Formula	Space group	System	Theory	E_m [eV]
K1 Mg2 P1 Te1	C2/m	migration of the magnesium vacancy, ion charge: 2, path: the easiest	ML-r2SCAN on a learned potential's paths	0.74
Ag1 Nb1 O5 Ti1	P21/c	titanium hopping between interstitial positions, ion charge: 2, path: the easiest	ML-r2SCAN on a learned potential's paths	1.59
chalcopyrite ZnGeN2	-	migration of the zinc vacancy, ion charge: 2, path: the easiest	ML-HSE06 on a learned potential's paths	1.53
B53 Ni1 Y27	P-6m2	migration of the nickel vacancy, path: the easiest	ML-r2SCAN on a learned potential's paths	3.35
Ge1 Pt1 Zr1	P312	platinum hopping between interstitial positions, path: the easiest	ML-r2SCAN on a learned potential's paths	1.17
MgCl2	P42/mnm	Cl migration by the vacancy mechanism, charge: -1, path: the easiest	ML-r2SCAN+U on a learned potential's paths	0.65
PdGeF6	R-3	F migration by the interstitial mechanism, charge: -1, path: the easiest	ML-r2SCAN on a learned potential's paths	0.24
TiSn6O8	F-43m	Ti migration by the interstitial mechanism, charge: 2, path: the easiest	ML-r2SCAN on a learned potential's paths	1.65
AlB3O6	Pca21	Al migration by the vacancy mechanism, charge: 1, path: the easiest	ML-r2SCAN on a learned potential's paths	2.00
Ag3 Rh1	Pm-3m	migration of the silver vacancy, path: the easiest	ML-r2SCAN on a learned potential's paths	0.57
Au1 La5 Rh2	I4/mcm	lanthanum hopping between interstitial positions, path: the easiest	ML-r2SCAN on a learned potential's paths	0.22
Ca2ZnWO6	P21/c	O migration by the vacancy mechanism, charge: -2, path: the easiest	ML-r2SCAN on a learned potential's paths	1.08
Ga6 Nb5 O35 Tm9	Cm	migration of the thulium vacancy, ion charge: 3, path: the easiest	ML-HSE06 on a learned potential's paths	2.72
Na2O2	P63/mmc	Na migration by the interstitial mechanism, charge: 1, path: the easiest	ML-r2SCAN on a learned potential's paths	0.24
GaSc3P4	Cm	P migration by the vacancy mechanism, charge: -3, path: the easiest	ML-HSE06 on a learned potential's paths	1.37
Be2 Ca1 Sb2	P-3m1	beryllium hopping between interstitial positions, ion charge: 3, path: the easiest	ML-HSE06 on a learned potential's paths	0.55
Th9Zr5Pb12Se2O38	P-43m	Pb migration by the interstitial mechanism, charge: 2, path: the easiest	ML-r2SCAN on a learned potential's paths	0.54
Ca1 O12 Pt1 W3	R-3	migration of the tungsten vacancy, ion charge: 2, path: the easiest	ML-r2SCAN on a learned potential's paths	2.48
pyrochlore Gd2Sn2O7	-	migration of the gadolinium vacancy, ion charge: 3, path: the easiest	ML-r2SCAN on a learned potential's paths	2.96
B1 Ir2	I4/mcm	migration of the iridium vacancy, path: the easiest	ML-r2SCAN on a learned potential's paths	2.26
Mn2 S4 Sn1 Zn1	P21	migration of the manganese vacancy, ion charge: 1, path: the easiest	ML-r2SCAN on a learned potential's paths	0.83
Ge1 Ir1 Tm1	P-62m	migration of the thulium vacancy, path: the easiest	ML-r2SCAN on a learned potential's paths	2.74
Br2 O3 Sr2 Te1	Pccn	migration of the bromine vacancy, ion charge: -1, path: the easiest	ML-HSE06 on a learned potential's paths	0.53
C3 Si1	Immm	silicon hopping between interstitial positions, path: the easiest	ML-r2SCAN on a learned potential's paths	0.84